Estimates from a network trained on simulations for materials that may not exist (not calculations):

With ML-r²SCAN, we obtain for Sr3(InO3)2 (C2/m) an elastic stiffness constant C13 of 59 GPa.